* Nb2Zn2Sb6SeN12 (space group #4): ML-r2SCAN meta-GGA conduction-band effective mass 0.79 m_0
* Rb6Ac3U2Sb2Se12 (space group #15): ML-r2SCAN+rVV10 conduction-band effective mass 7.5 m_0